Machine-learning estimates, not calculations

With surrogate HSE06, we obtain for the C_i-Mn_i pair in rutile SnO2 a pair binding energy at total charge +1 of 1.67 eV.

Calculations on a nearest-neighbor pair of an extra, interstitial H atom and a Cd atom occupying a C site in 4H-SiC (space group P63mc) with ML-estimated HSE06 yield a charge-conserving binding energy for Cd_C(-1) + H_i(+1) → Cd_C–H_i(0) of 1.94 eV.

With ML-HSE06, we obtain for Sr on the Hf sublattice adjacent to one Al atom in place of a host Hf atom in monoclinic HfO2 (space group P21/c) an energy released by the reaction Al_Hf(-1) + Sr_Hf(-2) → Al_Hf–Sr_Hf(-3) of 0.22 eV.

With ML-estimated HSE06, we obtain for Se on Si's site next to interstitial Cu in silicon a pair binding energy for a Fermi level at mid-gap of 0.31 eV.

With ML-HSE06, we obtain for lanthanum replacing a zirconium atom paired with manganese at a zirconium site in monoclinic ZrO2 a binding energy of the complex formed via La_Zr(0) + Mn_Zr(+2) → La_Zr–Mn_Zr(+2) of 0.5 eV.

With ML-HSE06, we obtain for As on In's site next to a vacancy of In in bixbyite In2O3 an equilibrium binding energy at mid-gap of 1.14 eV.

Calculations on the Sn_Ge-O_i complex in SiGe, ordered as zinc blende (the real alloy is random) with surrogate HSE06 yield a binding energy at E_F = the conduction band's bottom of 0.02 eV.

With ML-predicted HSE06, we obtain for K on Zr's site next to Si on Hf's site in HfZrO4 (space group Pc) (an ordered alloy) a binding energy at E_F = the host's own trapped hole's level of 0.26 eV.

With ML-estimated HSE06, we obtain for a nearest-neighbor pair of a F atom at an interstitial site and Be substituting for In in zinc-blende InP a complex binding energy for total charge 0 of 0.89 eV.

With surrogate HSE06, we obtain for As substituting for O immediately neighbouring the N-on-O substitution in cubic Y2O3 (space group Ia-3) an energy released by the reaction As_O(+2) + N_O(0) → As_O–N_O(+2) of 2.56 eV.

Calculations on the Sr_Si substitutional defect paired with O at an interstitial site at nearest-neighbour distance in α-quartz SiO2 with estimated HSE06 yield a pair binding energy at total charge 0 of 2.63 eV.

Calculations on interstitial Cu next to interstitial H in sapphire (Al2O3) with ML-estimated HSE06 yield a binding energy when E_F lies at mid-gap of 0.04 eV.

Calculations on substitutional Na on the Ga site as a nearest neighbour of the Ca_Ga substitutional defect in hexagonal GaN with ML-HSE06 yield a binding energy associated with Ca_Ga(-1) + Na_Ga(-2) → Ca_Ga–Na_Ga(-3) of -0.97 eV.

Calculations on the B_Si-Na_Si pair in zircon-type HfSiO4 with estimated HSE06 yield a neutral binding energy of 1.7 eV.

With ML-HSE06, we obtain for the nearest-neighbour pair of an interstitial H atom and Li on the Ga sublattice in crystalline InGaZnO4, with Ga and Zn ordered in rows a binding energy for E_F pinned at the valence band's top of 0.51 eV.

Calculations on the Nb-on-Zn substitution in the first coordination shell of Si at a site normally held by Zn in wurtzite ZnO with ML-predicted HSE06 yield a charge-conserving binding energy for Nb_Zn(+1) + Si_Zn(+2) → Nb_Zn–Si_Zn(+3) of -0.92 eV.